Output of a DFT surrogate for materials that may not exist (not calculations)

I-42m Cu2CdGeSe4(001) on C2/m Gd3BiO3(100) by ML-r2SCAN+rVV10 with HSE06 band edges (remark: 4f levels left out) => valence band offset of Cu2CdGeSe4 with respect to Gd3BiO3 -1.3 eV
MoO3(100) [Pnma]/PbZrO3(001) [Pbam] heterointerface by ML-r2SCAN+rVV10 with HSE06 band edges => valence band offset of MoO3 with respect to PbZrO3 -2.4 eV
ZnCr2O4(100) [Fd-3m]/Al2O3(01-12) [R-3c] heterointerface by ML-r2SCAN+rVV10 with HSE06 band edges => valence band offset of ZnCr2O4 with respect to Al2O3 1.0 eV
ZrO2(111) [Fm-3m]/BeO2H2(001) [P212121] heterointerface by ML-r2SCAN+rVV10 with HSE06 band edges => valence band offset of ZrO2 with respect to BeO2H2 1.0 eV
In2O3(110) [Ia-3]/PdS(101) [P42/m] heterointerface by ML-r2SCAN+rVV10 with HSE06 band edges => valence band offset of In2O3 with respect to PdS -1.4 eV
CaO(100) [Fm-3m]/CdS(110) [F-43m] heterointerface by ML-r2SCAN+rVV10 with HSE06 band edges => valence band offset of CaO with respect to CdS -0.4 eV
F-43m ZnSe(100) on Fm-3m SnF3(100) by ML-r2SCAN+rVV10 with HSE06 band edges => valence band offset of ZnSe with respect to SnF3 2.2 eV
BeF2(10-11) [P3121]/LaSeF(10-14) [P63/mmc] heterointerface, lattice match 2 by ML-r2SCAN+rVV10 with HSE06 band edges => valence band offset of BeF2 with respect to LaSeF -5.7 eV
LaSeF(0001) [P63/mmc]/AgInTe2(110) [I-42d] heterointerface by ML-r2SCAN+rVV10 with HSE06 band edges => valence band offset of LaSeF with respect to AgInTe2 -0.8 eV
SiGe(110) [F-43m]/PtP2(110) [Pa-3] heterointerface by ML-r2SCAN+rVV10 with HSE06 band edges => valence band offset of SiGe with respect to PtP2 0.6 eV
YN(100) [Fm-3m]/AlSb(100) [F-43m] heterointerface by ML-r2SCAN+rVV10 with HSE06 band edges => valence band offset of YN with respect to AlSb -1.1 eV
P-3m1 SnSe2(0001) on I-42d CuBS2(110) by ML-r2SCAN+rVV10 with HSE06 band edges => valence band offset of SnSe2 with respect to CuBS2 -0.2 eV
MgI2(0001) [P-3m1]/SrY2O4(100) [C2/m] heterointerface by ML-r2SCAN+rVV10 with HSE06 band edges => valence band offset of MgI2 with respect to SrY2O4 -1.5 eV
LiF(100) [Fm-3m]/BaTiSi3O9(0001) [P-6c2] heterointerface by ML-r2SCAN+rVV10 with HSE06 band edges => valence band offset of LiF with respect to BaTiSi3O9 -2.4 eV
BiOI(001) [P4/nmm]/BiScO3(010) [Cc] heterointerface, lattice match 2 by ML-r2SCAN+rVV10 with HSE06 band edges => valence band offset of BiOI with respect to BiScO3 0.0 eV
Bi2O3(010) [P21/c]/TiO2(112) [I41/amd] heterointerface, lattice match 2 by ML-r2SCAN+rVV10 with HSE06 band edges => valence band offset of Bi2O3 with respect to TiO2 1.4 eV
AlP(110) [F-43m]/CuAlO2(11-20) [R-3m] heterointerface by ML-r2SCAN+rVV10 with HSE06 band edges => valence band offset of AlP with respect to CuAlO2 0.5 eV
Sr2TiO4(001) [I4/mmm]/TiS2(0001) [P-3m1] heterointerface by ML-r2SCAN+rVV10 with HSE06 band edges => valence band offset of Sr2TiO4 with respect to TiS2 -0.2 eV
I4/mmm Na2HgO2(001) on F-43m InP(110), fit 2 by ML-r2SCAN+rVV10 with HSE06 band edges => valence band offset of Na2HgO2 with respect to InP -0.3 eV
Zn3Mo2O9(001) [P21/m]/Ag2SeO4(011) [Fddd] heterointerface by ML-r2SCAN+rVV10 with HSE06 band edges => valence band offset of Zn3Mo2O9 with respect to Ag2SeO4 -0.5 eV
ZrO2(001) [P42/nmc]/Nd2O2S(0001) [P-3m1] heterointerface by ML-r2SCAN+rVV10 with HSE06 band edges (remark: 4f levels left out) => valence band offset of ZrO2 with respect to Nd2O2S -1.7 eV
RbBr(100) [Fm-3m]/BiVO4(010) [C2/c] heterointerface by ML-r2SCAN+rVV10 with HSE06 band edges => valence band offset of RbBr with respect to BiVO4 0.2 eV
TiO2(110) [P42/mnm]/TiO2(110) [P42/mnm] heterointerface, lattice match 2 by ML-r2SCAN+rVV10 with HSE06 band edges => valence band offset of the film with respect to the substrate 0.0 eV
Fm-3m SrCl2(111) on I-42d AgGaTe2(101), fit 2 by ML-r2SCAN+rVV10 with HSE06 band edges => valence band offset of SrCl2 with respect to AgGaTe2 -3.1 eV